(11-20) Ga2SeS surface in R3m, rhombohedral | ML-r²SCAN | surface energy γ: 0.76 J/m2
(110) Hf2TiO6 surface in Cc, monoclinic, from the bulk band edges | ML-r²SCAN | IP: 7.03 eV
(10-2) Al4N surface in P2/m, monoclinic | ML-r²SCAN | work function: 4.01 eV
AgCa in contact with HfO2 | ML-r²SCAN (remark: a learned potential made the glass; this method failed a lab check) | effective work function: 3.28 eV
LaTe2S homobilayer | ML-r2SCAN+rVV10 (remark: this method failed a lab check) | ideal work of separation: 0.381 J/m2
(110) Dy2CaGe2 surface in P4/mbm, tetragonal | ML-r²SCAN | surface energy γ: 1.26 J/m2
MnIn2Cl4 in Pbam, orthorhombic | ML-HSE | estimated band gap: 2.45 eV
interface of AlAs0.8125Sb0.1875 with Al0.25Ga0.75As0.875P0.125 on a (001) GaAs0.9375Sb0.0625 substrate | ML-HSE06+SOC (remark: this method failed a lab check) | electron barrier from AlAs0.8125Sb0.1875 into Al0.25Ga0.75As0.875P0.125: 0.14 eV
KRb3Ge2O6 in P21/c, monoclinic | ML-r²SCAN | K_0: 39.2 GPa
amorphous Hf52Al48 oxynitride with 42% N | ML-r2SCAN with HSE06's shift (remark: a learned potential made the glass; this method failed a lab check) | estimated Tauc band gap: 3.76 eV
monolayer MoTe2 on Ti(11-20) | ML-r2SCAN+rVV10 with HSE06 band edges (remark: this method failed a lab check) | Schottky barrier height for electrons: 0.82 eV
InGaN2 in Pmc21, interstitial H, in the growth that favours it most | ML-r2SCAN with HSE06 band edges (remark: further charges may be stable) | energy of defect formation with the Fermi level at the gap centre: 0.62 eV
glassy S50Se42As8 | ML-r2SCAN+rVV10 (remark: a learned potential made the glass) | formation energy per atom (E_form): 0.09 eV atom⁻¹
amorphous P6Te39Se55 | ML-r2SCAN+rVV10 (remark: a learned potential made the glass) | formation energy per atom (E_form): 0.09 eV atom⁻¹
Y2Ni4ZnSi3 in P-4m2, tetragonal | ML-r²SCAN | estimated band gap: 0.00 eV
amorphous Ga60Bi31Sb9 oxide | ML-r²SCAN (remark: a learned potential made the glass) | static dielectric constant ε_0: 16.3
HgCdO2(100)/ferroelectric orthorhombic ZrO2(100) interface | ML-r2SCAN+rVV10 with HSE06 band edges | hole barrier from HgCdO2 into ZrO2: 1.02 eV
IrV(PO4)2 in C2/m, monoclinic | ML-r2SCAN+U | K_0: 120 GPa
(10-10) Ca3ZnSb2O9 surface in P-3m1, trigonal | ML-r²SCAN | surface energy γ: 1.17 J/m2
RuAl(110) bonded to V2O5(001) | ML-r2SCAN+rVV10 (remark: this method failed a lab check) | work of separation W_sep: 1.41 J/m2
KZn2(BO3)Cl2 in R32, Al on Zn's site | ML-DD-RSH-CAM (remark: further charges may be stable) | (+1/0) defect level above the top of the valence band: 7.48 eV
LaBiO4 in P21/c, Bi and La on each other's sites, charge: 0 | ML-r²SCAN | total energy change on exchanging the positions of two nearby atoms: 1.92 eV
(101) Zn5Ge3 surface in I4/mcm, tetragonal | ML-r²SCAN | work function: 4.43 eV
P63/mmc Cr2AlC(0001) on Fm-3m LiBr(100) | ML-r2SCAN+rVV10 with HSE06 band edges (remark: this method failed a lab check) | Schottky barrier height for electrons: 1.82 eV
(001) CrSn2Cl5 surface in I4/mcm, tetragonal | ML-r2SCAN+rVV10 | IP: 5.78 eV
amorphous Si66Li23Co11 oxide | ML-r²SCAN (remark: a learned potential made the glass) | static dielectric constant ε_0: 5.43
La(111) bonded to LiCl(110) | ML-r2SCAN+rVV10 with HSE06 band edges | Schottky barrier height for electrons: 2.47 eV
Y4InC2S in P-6m2, hexagonal | ML-r²SCAN | plasma frequency: 2.74 eV
Zr6AlS2 in Pnnm, orthorhombic | ML-r2SCAN+rVV10, from the Fermi surface | mean plasma frequency: 2.09 eV
glassy Bi2O3-Nb2O5 (28 mol% Nb2O5, balance Bi2O3) | ML-r2SCAN with HSE06's shift (remark: a learned potential made the glass; this method failed a lab check) | estimated Tauc band gap: 3.47 eV
La5Y15Ga8Ge4 in I4/mcm, tetragonal | ML-r²SCAN | ΔE_f: -0.70 eV atom⁻¹
Ta3Al2Os2C3 in Pm, (010) surface | ML-r²SCAN | work function: 4.13 eV